Surrogate-model predictions

crystal & functional & remark & separation work [J/m2] \\
\hline
cubic ZrB$_{12}$(100)/cubic NbC(100) & surrogate r²SCAN+rVV10 & - & 3.28 \\
orthorhombic ZrSi(010)/cubic Rb$_{3}$AuO(110) & surrogate r²SCAN+rVV10 & this method failed a lab check: work of separation & 0.4 \\
tetragonal YSi$_{2}$(001)/cubic RuSi(110) & surrogate r²SCAN+rVV10 & this method failed a lab check: work of separation & 2.93 \\
tetragonal Mo$_{3}$B$_{2}$(100)/tetragonal PdHg(101) & surrogate r²SCAN+rVV10 & - & 3.03 \\
hexagonal TaSi$_{2}$(10$\bar{1}$1)/tetragonal PdHg(101) & surrogate r²SCAN+rVV10 & - & 2.55 \\
hexagonal Ho(0001)/tetragonal Mn$_{2}$Au(001) & surrogate r²SCAN+rVV10 & - & 3.21 \\
tetragonal Nb$_{5}$Se$_{4}$(110)/cubic spinel ZnAl$_{2}$S$_{4}$(100) & surrogate r²SCAN+rVV10 & this method failed a lab check: work of separation & 0.56 \\
P-3m1 Ta2C(0001) on P42/mnm ZnF2(101) & surrogate r²SCAN+rVV10 & this method failed a lab check: work of separation & 2 \\